LiYAuAl (space group F-43m) was studied in ML-DFT (r2SCAN), where its incompressibility equals 81 GPa. Si(BO3)F (space group R3, #146) was studied in ML-DFT (r2SCAN), where its electronic dielectric permittivity εel (r2SCAN meta-GGA) equals 2.06. Within ML-DFT (r2SCAN), Ir3Ta/amorphous HfO2 (remark: a learned potential made the glass) is found to have an unrelaxed work of separation of 2.60 J/m^2. A (111) slab of YMn2Se4 (space group Cmcm, #63) was studied in ML-RPBE, where its ΔE_ads(CO) at the RPBE level equals -0.42 eV. P21/c La2Si2O7(011) on R-3c Al2O3(0001) was studied in ML-r2SCAN+rVV10 with HSE06 band edges, where its VBO (La2Si2O7 relative to Al2O3) equals 0.30 eV. Within ML-PBEsol with spin–orbit coupling, tantalum diantimonide (space group Cmcm, #63) is found to have a room-temperature resistivity of 54 uOhm cm. an orthorhombic V2C (110)/hexagonal YGa2 (10-11) junction was studied in ML-r2SCAN+rVV10 (remark: this method failed a lab check), where its work of separation (WoS) equals 3.50 J/m^2. Within ML-DFT (r2SCAN), Sr9Yb7SbSe14F8 (space group C2/c, #15) (remark: without LO-TO splitting) is found to have a highest Γ-point phonon frequency of 299 1/cm. Within ML-DFT (r2SCAN), ZrAgPd (space group I4mm, #107) is found to have a G-modulus of 51 GPa. A H interstitial (H_{i}) in platinum(IV) sulfide (space group P-3m1, #164) (in the growth limit that most favours this defect) was studied in ML-r2SCAN+rVV10 with HSE06 band edges (remark: further charges may be stable), where its defect formation energy with EF halfway between the VBM and CBM equals 1.41 eV. Within ML-r2SCAN+rVV10, LaCeSb3Se8 (space group Cc) is found to have a formation energy per atom of -1.03 eV/atom. Within ML-r2SCAN+rVV10, a (91-1) slab of Si3PS (space group C2/m, #12) is found to have a specific surface energy of 0.67 J/m^2.